formula & symmetry & system & functional & remark & result \\
\hline
amorphous Ta50Fe31La11Ti8 oxide & - & - & ML-r2SCAN with HSE06's shift & a learned potential made the glass; this method failed a lab check & predicted optical gap E$_{opt}$ from Tauc extrapolation 4.32 eV \\
orthorhombic TlInSiS$_4$ & Pnma, #62 & - & ML-HSE06 & - & electronic contribution to the dielectric constant 5.60 \\
P6$_3$/mmc cobalt(0001) contact on Pnma germanium monosulfide (100) & - & - & ML-r2SCAN+rVV10 with HSE06 band edges & this method failed a lab check & Schottky barrier Φ$_n$ 0.64 eV \\
F-43m cadmium telluride (111)A on P4/nmm lanthanum fluorosulfide (001) & - & - & ML-r2SCAN+rVV10 & this method failed a lab check & work of separation 0.40 J/m^2 \\
Fe(110) on MgTiO3(10−14) (ilmenite structure) & - & - & ML-r2SCAN+rVV10 & this method failed a lab check & work of separation 1.49 J/m^2 \\
triclinic SbH$_3$SeO$_4$F$_6$ & P-1, #2 & - & ML-HSE06 & - & predicted E$_{gap}$ 6.16 eV \\
cubic calcium rhodium silicide (CaRhSi) & P2$_1$3, #198 & - & ML-r²SCAN & - & electrical resistivity at 300 K 41.7 μΩ·cm \\
Fm-3m gold(110) contact on P4/nmm lanthanum copper oxyselenide (102) & - & - & ML-r2SCAN+rVV10 with HSE06 band edges & this method failed a lab check & Schottky barrier Φ$_n$ 1.95 eV \\
rhombohedral Cs$_4$SiTe$_4$ & R-3, #148 & at 300 K & ML-r2SCAN+rVV10 & - & κ$_L$ (isotopically pure) 0.263 W/mK \\
interface of aluminum antimonide with In$_x$Al$_{1-x}$As (x = 0.5625), pseudomorphic on InP(001) & - & - & ML-HSE06 + spin-orbit coupling & this method failed a lab check & valence band offset of AlSb with respect to In$_{0.5625}$Al$_{0.4375}$As 0.70 eV \\
amorphous In$_2$O$_3$–SnO$_2$–MgO (55 mol% In$_2$O$_3$, 24.8 mol% SnO$_2$, 20.2 mol% MgO) & - & - & ML-r2SCAN+rVV10 & a learned potential made the glass & formation energy per atom (E$_{form}$) -1.89 eV atom⁻¹ \\
tetragonal rubidium manganese fluoride (Rb$_4$Mn$_3$F$_{10}$) & I4/mmm, #139 & - & ML-r²SCAN & - & predicted E$_{gap}$ 3.30 eV \\